Surrogate-model predictions

zinc-blende gallium arsenide (space group F4̄3m, cubic), complex formed by an As interstitial and a Li interstitial defect by estimated HSE06 → pairing energy for Asᵢ• + Liᵢ• → (Asᵢ-Liᵢ)•• (positive if bound) -0.04 eV